According to ML-DFT (r2SCAN), Be23Ti5N22 (No. 6) has a formation energy from the elements of -1.3 eV/atom. According to ML-DFT (r2SCAN), Sr2VO4F (No. 12) has a shear modulus of 29 GPa. According to ML-DFT (r2SCAN), K21Na3Ru2Pt14O32 (Cm) has a hole eff. mass of 14 mₑ. At the ML-r²SCAN+rVV10 level, amorphous Co92Nb5Ba3 oxide (remark: a learned potential made the glass) shows a gravimetric density of 5.6 g/cc. According to an ML model of an optimally tuned hybrid with spin-orbit coupling, Tl3Ga4CuTe4Se4 (No. 2) has a predicted band gap of 1.6 eV. According to ML-r²SCAN+rVV10, LaBiSnS5 (No. 10) (T = 300 K) has an isotopically pure lattice thermal conductivity of 2.1 W m-1 K-1. At the ML-r²SCAN+rVV10 with HSE06 band edges level, an orthorhombic CrSBr(001)/cubic Bi4Si3O12(100) heterostructure shows a valence band discontinuity ΔEv (positive if higher in CrSBr) of 0.7 eV. At the ML-r²SCAN+U level, Sr3Fe3TaGe2O14 (No. 150) (remark: without LO-TO splitting) shows a highest optical phonon frequency at Γ of 856 cm-1. According to ML-HSE06 + spin-orbit coupling, GaAs0.125Sb0.875/AlAs0.0625Sb0.9375 on InAs(001) (remark: this method failed a lab check) has a conduction band discontinuity ΔEc (positive if higher in AlAs0.0625Sb0.9375) of 0.5 eV. According to ML-r²SCAN with HSE06 band edges, Ni replacing vanadium (Ni(V)) in Ba2VN3 (No. 64) (defect formation energy minimized over growth conditions) (remark: further charges may be stable) has a formation energy for EF in the middle of the band gap of 1.8 eV. At the ML-r²SCAN+rVV10 level, a Nb7Sb9(110) slab (No. 216) shows a work function of 4.6 eV. At the ML-r²SCAN+U level, SrLa2MnO6 (No. 162) (T = 300 K) shows an isotopically pure lattice thermal conductivity of 2.4 W m-1 K-1. According to ML-hybrid DFT (HSE06), the (110) surface of V4Ge(P2S6)2 (C2/c) (from the bulk band edges) has an E_vac − E_VBM of 5.8 eV. According to ML-hybrid DFT (HSE06), Cs3K2TlCo3Cl12 (No. 15) has a predicted band gap of 1.6 eV. At the ML-DFT (r2SCAN) level, Pd15CuIn4 (No. 123) shows a formation energy from the elements of -0.4 eV/atom. At the ML-hybrid DFT (HSE06) level, amorphous Al66Si18Fe16 oxide (remark: a learned potential made the glass) shows a predicted E_gap (incl. tail states) of 4.6 eV.